Within ML-r2SCAN+rVV10, the silver(110)–gallium(II) sulfide monolayer interface is found to have an unrelaxed work of adhesion of 0.50 J/m².